Estimates, from a fitted model

For each compound: ML-estimated thermal conductivity [W/m·K]; ML-estimated bulk modulus B [GPa]
Ge0.8Sn0.2, 7.9 70
KLuW2Se8, 1.2 23.1
LiY0.9Lu0.1F4, 4.9 82
Cr5Te7, 2.1 42.9
MoK2TeO6, 1.3 32.0
Y1.37Ga0.63O3, 5.4 140
Nd3ScO6, 3.4 145
Sc0.67Yb1.33Si2O7, 4.1 157
Ca0.7Sr0.3F2, 4.0 76
Zn2NAl, 30 109
NiCl2O6, 2.9 28.1
LiSrP, 3.5 46.4
In3Ir5, 11 203
PbLuYCs3F11, 0.72 38.6
Cu2P8Se3F2, 2.0 30.2
AlAs0.5Sb0.5, 23 67
Ba0.39Sr0.61F2, 3.4 62
GaCrTe, 3.7 42.9
ScTcHO4, 3.8 136
YVSb, 4.7 82
EuAl3B4Te12, 1.3 25.3
Cr2CdBi2Se7, 0.8 59
CaCdAs2, 1.3 54
BaSiMn2Se6, 0.77 39.7